compound; symmetry; method; result
InCr2S4; Fd-3m; ML-r2SCAN meta-GGA; plasma frequency 2.34 eV
CrB4; Pmmn; ML-r²SCAN, from the Fermi surface; mean plasma frequency 2.09 eV
CoGa7; Fm-3m; ML-r2SCAN meta-GGA; plasma frequency 7.13 eV
Ta3Ni4Pt2; Immm; ML-r2SCAN meta-GGA; plasma frequency 3.56 eV